a-HfO₂–Al₂O₃–TiO₂–Lu₂O₃ (49.7 mol% HfO₂, 17.2 mol% Al₂O₃, 22.9 mol% TiO₂, 10.2 mol% Lu₂O₃) by ML-r2SCAN+rVV10 (remark: a learned potential made the glass) → average bond length 2.04 Å